Estimates for ideal, clean interfaces

film of Nb$_2$Se$_3$(10$\bar{1}$) (P2$_1$/m) on ScN(100) (Fm$\bar{3}$m) | surrogate r2SCAN+rVV10 (remark: this method failed a lab check: work of separation) | ideal work of separation (W$_{sep}$) 0.71 J/m²